Surrogate-model predictions

Task: estimate the ML-predicted HSE06 result for a nearest-neighbor pair of zinc replacing an aluminum atom and substitutional calcium on the lanthanum sublattice in rhombohedral perovskite LaAlO3 (remark: shallow levels aren't counted).
Answer: position of the -1/-2 level above the VBM 0.86 eV

Q: What does surrogate HSE06 give for the Ti_Ga substitutional defect paired with interstitial N at nearest-neighbour distance in β-Ga2O3 (remark: shallow levels aren't counted)?
A: The +1/0 ionization level above the VBM is 1.96 eV.

Task: estimate the estimated HSE06 result for the B_Si-S_O complex in orthorhombic Si2N2O (remark: shallow levels aren't counted).
Answer: ε(+2/+1) above the valence band maximum 0.56 eV

Task: estimate the estimated HSE06 result for the Cu_In-S_O pair in bixbyite In2O3 (remark: shallow levels aren't counted).
Answer: thermodynamic +6/+4 level above the valence band 0.51 eV

Task: estimate the surrogate HSE06 result for a complex of substitutional Cl on the O sublattice and Ga substituting for Mg in rock-salt MgO (remark: shallow levels aren't counted).
Answer: transition level above valence band (+2/0) 5.01 eV

Task: estimate the surrogate HSE06 result for zinc on the zirconium site beside lanthanum at a hafnium site in HfZrO4 (Pc) (an ordered alloy) (remark: shallow levels aren't counted).
Answer: thermodynamic charge transition level (+1/0) from the valence band 0.58 eV

Task: estimate the ML-predicted HSE06 result for S on O's site next to Sn on Al's site in θ-Al2O3 (remark: shallow levels aren't counted).
Answer: +1/-1 thermodynamic level (from VBM) 4.98 eV

Task: estimate the ML-estimated HSE06 result for Ca on Al's site next to interstitial Cr in wurtzite AlN (remark: shallow levels aren't counted).
Answer: location of ε(+3/+2) above the valence band edge 0.14 eV

Task: estimate the surrogate HSE06 result for Mo on Si's site next to Ti on Si's site in HfSiO4 (I41/amd) (remark: shallow levels aren't counted).
Answer: -3/-4 level, VBM-referenced 7.19 eV

Q: What does surrogate HSE06 give for Al at a site normally held by Si with the Pt_Si substitutional defect as its nearest neighbour in 3C-SiC (remark: shallow levels aren't counted)?
A: The E(+1/0) − E_VBM is 0.36 eV.

Task: estimate the ML-estimated HSE06 result for the nearest-neighbour pair of the Te monovacancy and an extra F atom between lattice sites in zinc-blende CdTe (F-43m) (remark: shallow levels aren't counted).
Answer: transition level above valence band (+1/-1) 1.36 eV

Q: What does surrogate HSE06 give for the K-on-Zr substitution next to the Mo_Si substitutional defect in zircon, ZrSiO4 (remark: shallow levels aren't counted)?
A: The -1/-2 ionization level above the VBM is 3.99 eV.